crystal & theory & remark & estimated optical gap E_opt from Tauc extrapolation [eV] \\
\hline
amorphous Si98Zr2 oxynitride with 61% N & ML-r2SCAN with HSE06's shift & a learned potential made the glass; this method failed a lab check & 4.20 \\
amorphous Nb60Y20Hf20 oxide & ML-r2SCAN with HSE06's shift & a learned potential made the glass; this method failed a lab check & 4.33 \\
melt-quenched amorphous In0.79Sn0.13Si0.05W0.03O1.635 & ML-r2SCAN with HSE06's shift & a learned potential made the glass; this method failed a lab check & 2.41 \\
melt-quenched amorphous Hf0.6Zr0.21Si0.19O2 & ML-r2SCAN with HSE06's shift & a learned potential made the glass; this method failed a lab check & 5.46 \\
amorphous Hf65Al18Sn17 oxide & ML-r2SCAN with HSE06's shift & a learned potential made the glass; this method failed a lab check & 4.71 \\
melt-quenched amorphous S30Sb14Sn11Te45 & ML-r2SCAN with HSE06's shift & a learned potential made the glass; this method failed a lab check & 0.61 \\
amorphous Zr14As46S40 & ML-r2SCAN with HSE06's shift & a learned potential made the glass; this method failed a lab check & 1.44 \\
melt-quenched amorphous Hf0.59Zr0.34Ti0.07O2 & ML-r2SCAN with HSE06's shift & a learned potential made the glass; this method failed a lab check & 4.59 \\
melt-quenched amorphous Nb26Sb74 & ML-r2SCAN with HSE06's shift & a learned potential made the glass; this method failed a lab check & 1.29 \\
melt-quenched amorphous B3Ga56Te41 & ML-r2SCAN with HSE06's shift & a learned potential made the glass; this method failed a lab check & 0.83 \\
amorphous Mo58Si30La12 oxide & ML-r2SCAN with HSE06's shift & a learned potential made the glass; this method failed a lab check & 4.18 \\
melt-quenched amorphous Ga52S8Te35Zn5 & ML-r2SCAN with HSE06's shift & a learned potential made the glass; this method failed a lab check & 1.01 \\
melt-quenched amorphous Sc0.53Hf0.47OxNy (N/(N+O) = 0.35) & ML-r2SCAN with HSE06's shift & a learned potential made the glass; this method failed a lab check & 3.53 \\
amorphous Ni60B23P11Li6 oxide & ML-r2SCAN with HSE06's shift & a learned potential made the glass; this method failed a lab check & 4.76 \\
melt-quenched amorphous Hf0.72Ti0.18Al0.1OxNy (N/(N+O) = 0.28) & ML-r2SCAN with HSE06's shift & a learned potential made the glass; this method failed a lab check & 3.39 \\
melt-quenched amorphous ZrO2-MgO-SiO2-Ta2O5 (31 mol% MgO, 22.5 mol% SiO2 and 7 mol% Ta2O5, balance ZrO2) & ML-r2SCAN with HSE06's shift & a learned potential made the glass; this method failed a lab check & 5.27 \\